Neural-network predictions for possibly hypothetical materials:

Compound & Symmetry & Functional & Mean linear thermal expansion at 300 K by r2SCAN [10⁻⁶/K] \\
\hline
SrTiN & I4$_{1}$md & ML-r2SCAN, quasi-harmonic to first order & 8.5 \\